Estimates from a network trained on simulations for materials that may not exist (not simulated directly).

[an ML model of a dielectric-dependent hybrid + spin-orbit coupling] La0.5Y0.5GaO3/LaAlO3 on SrTiO3(001) (remark: this method failed a lab check): CBM of LaAlO3 relative to La0.5Y0.5GaO3 = -0.36 eV
[ML-r2SCAN] (1 0 0) HfZr2N3 surface (Cmmm): surface energy per unit area = 1.63 J m⁻²
[ML-r2SCAN with HSE06 band edges] Ba4Nb2O9 (P6_3/m), Rb at the Ba position (RbBa), growth conditions most conducive to defect formation (remark: further charges may be stable): ΔH_f (E_F = E_VBM + E_g/2) = -0.23 eV
[ML-r2SCAN+rVV10] Pd3V2S8 (P-3m1): formation energy per atom = -0.61 eV/atom